Surrogate-model predictions

Calculations on P63/mmc Be(10-11) on P-3m1 Ge2As2Te5(0001) with ML-predicted r²SCAN+rVV10 (remark: this method failed a lab check: work of separation) yield a work of separation (WoS) of 1.07 J/m².

With ML-predicted r²SCAN+rVV10, we obtain for hexagonal Ti(0001) deposited on orthorhombic WP2(021) a work of separation (WoS) of 4.37 J/m².

Calculations on hexagonal TaGe2(10-11) deposited on monoclinic As2Te3(001) with ML-predicted r²SCAN+rVV10 (remark: this method failed a lab check: work of separation) yield a work of separation (WoS) of 1.13 J/m².

With ML-predicted r²SCAN+rVV10, we obtain for cubic NaI(110) deposited on rhombohedral RbNdSe2(10-14) a work of separation (WoS) of 0.38 J/m².

With ML-predicted r²SCAN+rVV10, we obtain for Cmce BaSiN2(010) on Fd-3m La2Zr2O7(110) a work of separation (WoS) of 0.67 J/m².

With ML-predicted r²SCAN+rVV10, we obtain for cubic PdCu3(110) deposited on hexagonal CdSe(11-20) (remark: this method failed a lab check: work of separation) a work of separation (WoS) of 1.58 J/m².

With ML-predicted r²SCAN+rVV10, we obtain for cubic TmAu(100) deposited on tetragonal Gd2BiO2(001) a work of separation (WoS) of 2.71 J/m².

Calculations on cubic Rb3AuO(110) deposited on cubic Gd2O3(110) with ML-predicted r²SCAN+rVV10 yield a work of separation (WoS) of 1.64 J/m².

With ML-predicted r²SCAN+rVV10, we obtain for cubic LaRh2(111) deposited on trigonal BaMg2Sb2(0001) (remark: this method failed a lab check: work of separation) a work of separation (WoS) of 1.98 J/m².

With ML-predicted r²SCAN+rVV10, we obtain for Pnnm CuSe2(010) on P63/mmc Co(0001) a work of separation (WoS) of 2.32 J/m².

With ML-predicted r²SCAN+rVV10, we obtain for AgMg(110) on Ru-ended RuSi(111) (caesium chloride structure) (remark: this method has passed no lab check, and failed one on pairs that react) an interfacial cleavage energy of 2.66 J/m².

Calculations on tetragonal ZnAl2Se4(100) deposited on tetragonal ZnSnP2(100) with ML-predicted r²SCAN+rVV10 yield a work of separation (WoS) of 0.89 J/m².

With ML-predicted r²SCAN+rVV10, we obtain for Li(110)/YTaO4(010) (remark: this method failed a lab check: a work of adhesion's change between two substrates) an interfacial cleavage energy of 1.18 J/m².

Calculations on CuAu(101) on CdF2(111) (fluorite structure) with ML-predicted r²SCAN+rVV10 (remark: this method failed a lab check: a work of adhesion's change between two substrates) yield an interfacial cleavage energy of 0.73 J/m².

Calculations on hexagonal LaZn5(10-10) deposited on cubic SrHg(100) with ML-predicted r²SCAN+rVV10 yield a work of separation (WoS) of 1.93 J/m².

Calculations on hexagonal Zr(0001) deposited on cubic Au(110) with ML-predicted r²SCAN+rVV10 yield a work of separation (WoS) of 3.97 J/m².

With ML-predicted r²SCAN+rVV10, we obtain for Pm-3n V3Si(111) on I4/mmm In(001) a work of separation (WoS) of 2.67 J/m².

With ML-predicted r²SCAN+rVV10, we obtain for trigonal Sb2Te(0001) deposited on cubic YNi2(111) a work of separation (WoS) of 2.58 J/m².

Calculations on Pm-3m LaPd3(100) on I-42d SiO2(001) with ML-predicted r²SCAN+rVV10 (remark: this method failed a lab check: work of separation) yield a work of separation (WoS) of 2.49 J/m².

Calculations on R-3m SrNiF6(11-20) on C2/c Li3TaO4(001) with ML-predicted r²SCAN+rVV10 yield a work of separation (WoS) of 0.86 J/m².

Calculations on P42/mnm MoO2(100) on P4/mmm CoPt(100) with ML-predicted r²SCAN+rVV10 yield a work of separation (WoS) of 1.99 J/m².

With ML-predicted r²SCAN+rVV10, we obtain for tetragonal ZnGeAs2(110) deposited on tetragonal ZnSnP2(110) a work of separation (WoS) of 1.81 J/m².

With ML-predicted r²SCAN+rVV10, we obtain for C2/c Ta6S(100) on C2/c LuNbO4(010) (remark: this method failed a lab check: work of separation) a work of separation (WoS) of 1.6 J/m².

With ML-predicted r²SCAN+rVV10, we obtain for cubic Ca(100) deposited on tetragonal AgAlTe2(103) (remark: this method failed a lab check: work of separation) a work of separation (WoS) of 1.73 J/m².